Neither calculated nor measured, every value below is a machine-learned model's estimate of what the named method would find. Some random noise has been added.

Here the relaxed separation work (lower of the values for leaving the impurity on the film or on the substrate) for the Sn(100)/KCl(001) (rock salt structure) junction incorporating 8.6 Zr atoms per square nanometre (remark: this method failed a lab check: a work of adhesion's change between two substrates) is given by ML-estimated r2SCAN+rVV10 as 0.3 J/m^2.
The entry for an interface holding 9.9 atoms of B per square nanometre between TiAl(101) and HfO2(-111) (baddeleyite structure) (remark: not checked against measurements) records the ML-estimated r2SCAN impurity-modified work of separation as 1.0 J/m^2.
The relaxed work of separation (impurity left on the energetically preferred surface) for Pt(111) in contact with IrO2(110) (rutile structure) across an interface containing Cl at 6.3 atoms per nm² (remark: this method has passed no lab check, and failed one on pairs that react), according to ML-estimated r2SCAN+rVV10, is about 1.09 J/m^2.
The ML-estimated r2SCAN prediction for the interfacial work of separation of HfO2(-111) (baddeleyite structure) covered first with H at a dose of 1.2e15 cm^-2 and then with Pt(001) (remark: not checked against measurements) is 0.3 J/m^2.
Q: What is the ML-estimated r2SCAN relaxed separation work (lower of the values for leaving the impurity on the film or on the substrate) for the NiAl(110)/Ti2N(110) (anti-rutile structure) stack with 4.8 Cr atoms per square nanometre between the layers (remark: not checked against measurements)? A: about 3.0 J/m^2.
Within the ML-estimated r2SCAN approximation, the interfacial work of separation (both surfaces relaxed, impurity retained by the one that binds it more strongly) for Al3Sc(111) on AlF3(01-12) (rhombohedral trifluoride structure) with 4.2 C atoms per square nanometre between them (remark: not checked against measurements) takes the value 0.83 J/m^2.
Property: film-substrate work of separation (including relaxation, with the impurity remaining on the surface where it is more stable); system: the Cr(110)/CaF2(111) (fluorite structure) junction incorporating 9.8e14 H atoms per square centimetre (remark: not checked against measurements); ML-estimated r2SCAN value: about 0.24 J/m^2.
The relaxed separation work (lower of the values for leaving the impurity on the film or on the substrate) that ML-estimated r2SCAN assigns to Co(0001) on MgGa2O4(001) (spinel structure) with 4.3e14 atoms/cm² of H between them (remark: not checked against measurements) is 0.7 J/m^2.
What does ML-estimated r2SCAN give for the separation energy per unit area (after relaxation, impurity kept on the side that minimizes the energy) of Ba(110) bonded to TaN-terminated Ta2N(10-11) (ε-Fe2N structure) with a sheet density of 2.8e14 O atoms per cm² in between (remark: not checked against measurements)? 1.23 J/m^2.
As for Au(001) in contact with MgO(001) (rock salt structure) across an interface containing S at an areal density of 6.3 nm^-2 (remark: not checked against measurements), the work of separation (relaxed, with the impurity staying on whichever surface gives the lower energy) with ML-estimated r2SCAN comes out at 0.4 J/m^2.
The ML-estimated r2SCAN+rVV10 relaxed work of separation (cost per unit area of detaching the film, with the impurity on the more favourable face) for Re(0001) on ZnO(10-10) (wurtzite structure) with an amount of F equivalent to 0.47 ML where the two meet (remark: this method failed a lab check: a work of adhesion's change between two substrates) is 1.0 J/m^2.
The ML-estimated r2SCAN+rVV10 value of the relaxed interfacial work of separation for TiAl(101) deposited over C at an areal density of 13.6 nm^-2 on Hf-terminated SrHfO3(101) (orthorhombic perovskite structure) (remark: this method failed a lab check: a work of adhesion's change between two substrates) is 0.9 J/m^2.
Within ML-estimated r2SCAN+rVV10, the work of separation for Pd(111) deposited over N at an areal density of 8.8 nm^-2 on Ta2C(01-12) (anti-CdI2 structure) (remark: this method has passed no lab check, and failed one on pairs that react) comes to 1.4 J/m^2.
We consider the Ni(111)/LaOBr(001) (matlockite structure) interface with 1/4 ML of Cr (remark: this method failed a lab check: a work of adhesion's change between two substrates), for which the ML-estimated r2SCAN+rVV10 work of separation (relaxed separated slabs minus the joined interface, per unit area, with the impurity on its preferred side) is 0.3 J/m^2.
The separation energy per unit area (after relaxation, impurity kept on the side that minimizes the energy) obtained with ML-estimated r2SCAN for a film of Pt(111) on B-terminated TiB2(0001) (aluminium diboride structure) with 1.8 C atoms per square nanometre at the interface (remark: not checked against measurements) is 2.5 J/m^2.
Note on an overlayer of NiAl(110) on VSi-terminated V3Si(001) (A15 structure) with 3.1 F atoms per square nanometre at the buried interface (remark: not checked against measurements): work of separation after relaxation with ML-estimated r2SCAN is 1.7 J/m^2.
Within the ML-estimated r2SCAN+rVV10 approximation, the work of separation (relaxed separated slabs minus the joined interface, per unit area, with the impurity on its preferred side) for a film of Ag(001) on Ti-terminated Ti2SC(0001) (211 MAX structure) with N at 10.7 atoms per nm² at the interface (remark: this method has passed no lab check, and failed one on pairs that react) takes the value 1.26 J/m^2.
Estimated relaxed interfacial work of separation for the In(101)/YAlO3(100) (orthorhombic perovskite structure) boundary decorated with 11.4 atoms of Zr per square nanometre (remark: not checked against measurements) (ML-estimated r2SCAN): about 2.53 J/m^2.
